Neural-network predictions for possibly hypothetical materials:

Task: estimate the ML-DFT (r2SCAN) result for LaZrTaCo2 intermetallic [#119].
Answer: v_l 4.28 km s⁻¹

Task: estimate the ML-DFT (r2SCAN) result for Ba5Ca2 intermetallic [#1].
Answer: magnetization M 0.005 μB/atom